Neural-network predictions (not calculations):

Task: estimate the ML-r2SCAN result for LaRu2P2 in P-6.
Answer: elastic stiffness constant C44 73 GPa

Q: What does ML-r2SCAN+rVV10 give for NiIrS4 in P2/m?
A: The elastic stiffness constant C44 is 38 GPa.

Q: What does ML-r2SCAN give for MgBe2 in P6/mmm?
A: The elastic stiffness constant C44 is 64 GPa.

Q: What does ML-r2SCAN give for SnH3 in Pmmn?
A: The elastic stiffness constant C44 is 11 GPa.

Q: What does ML-r2SCAN give for Hf2Sn3 in C2/m?
A: The elastic stiffness constant C44 is 58 GPa.

Q: What does ML-r2SCAN give for La3AgPd2In2Sn in Amm2?
A: The elastic stiffness constant C44 is 35 GPa.

Q: What does ML-r2SCAN give for RuNi6In in P4/mmm?
A: The elastic stiffness constant C44 is 120 GPa.

Task: estimate the ML-r2SCAN result for Ta4GeSiCo2 in P-6m2.
Answer: elastic stiffness constant C44 140 GPa

Q: What does ML-r2SCAN give for Ti5NiPd2Rh2 in Amm2?
A: The elastic stiffness constant C44 is 44 GPa.

Q: What does ML-r2SCAN give for LaNbSi3 in P63/mmc?
A: The elastic stiffness constant C44 is 84 GPa.

Task: estimate the ML-r2SCAN result for La3O3Fe in R-3.
Answer: elastic stiffness constant C44 42 GPa

Task: estimate the ML-r2SCAN+rVV10 result for SnAsSe2 in P21/m.
Answer: elastic stiffness constant C44 14 GPa

Q: What does ML-r2SCAN give for Ca5Ru2Mg in I4/mcm?
A: The elastic stiffness constant C44 is 19 GPa.

Task: estimate the ML-r2SCAN+rVV10 result for KCuSe4 in P212121.
Answer: elastic stiffness constant C44 10 GPa

Q: What does ML-r2SCAN give for Hf15CuAgBiPdO38 in P1?
A: The elastic stiffness constant C44 is 86 GPa.

Task: estimate the ML-r2SCAN result for ThPtSi3 in I4mm.
Answer: elastic stiffness constant C44 72 GPa

Q: What does ML-r2SCAN give for SrPtZnAl5 in Imm2?
A: The elastic stiffness constant C44 is 47 GPa.

Q: What does ML-r2SCAN give for La9Cu14Sb7PtO47 in R-3?
A: The elastic stiffness constant C44 is 66 GPa.

Task: estimate the ML-r2SCAN result for Sc4Ti3Ag in R-3m.
Answer: elastic stiffness constant C44 35 GPa

Task: estimate the ML-r2SCAN result for VMnB4 in P6/mmm.
Answer: elastic stiffness constant C44 143 GPa

Task: estimate the ML-r2SCAN result for Sc2CoRuGa4 in P1.
Answer: elastic stiffness constant C44 53 GPa

Task: estimate the ML-r2SCAN result for La2Na2O2TeS in P4mm.
Answer: elastic stiffness constant C44 21 GPa

Task: estimate the ML-r2SCAN+U result for CuMoTeO6 in P-421m.
Answer: elastic stiffness constant C44 22 GPa

Q: What does ML-r2SCAN give for Ta2RuCoSn2 in Pm?
A: The elastic stiffness constant C44 is 76 GPa.